We used a machine-learned model to estimate what the named method would give for every value below; these are not calculations or measurements. Some random noise has been added.

What does ML-estimated r2SCAN+rVV10 give for the relaxed separation work of the Fe(110)/Pd-ended PdCoO2(0001) (delafossite structure) boundary decorated with 1.2e15 atoms/cm² of P (remark: this method has passed no lab check, and failed one on pairs that react)? about 4.91 J/m².
System: the Ag(111)/Ru-ended caesium chloride-type RuSi(111) junction incorporating 3.4e14 atoms/cm² of N (remark: this method has passed no lab check, and failed one on pairs that react); functional: ML-estimated r2SCAN+rVV10; separation energy per unit area (after relaxation, impurity kept on the side that minimizes the energy): 2.1 J/m2.
Question: For the V(110)/lithium niobate-type LiTaO3(10-10) interface after the addition of Mn at an areal density of 9.2 nm^-2 (remark: this method failed a lab check: a work of adhesion's change between two substrates), what is the interfacial work of separation in ML-estimated r2SCAN+rVV10? Answer: 2.1 J/m2.
If you need the relaxed work of adhesion for WB(112) (α-MoB structure) covered first with 10.4 atoms/nm² of Cl and then with RuAl(110) (remark: this method has passed no lab check, and failed one on pairs that react), ML-estimated r2SCAN+rVV10 gives 0.8 J/m2.
The neutral-pair binding energy (positive when the pair is more stable than its separate neutral parts) obtained with ML-estimated HSE06 for an interstitial Li atom adjacent to Fe at an interstitial site in SiGe (F-43m) is 0.8 eV.
For the work of separation (relaxed, with the impurity staying on whichever surface gives the lower energy) for the NiAl(110)/TiB(101) (FeB structure) stack with a sheet density of 1.2e15 N atoms per cm² between the layers (remark: not checked against measurements), the ML-estimated r2SCAN value is about 2.0 J/m2.
The short answer is that the ML-estimated r2SCAN interface segregation energy (referenced to the dopant inside the semiconductor, negative if the best interface site attracts it) for one Cl atom in an interstitial position at the interface of Ir on Si(111) (remark: an idealized interface) is -2.8 eV.
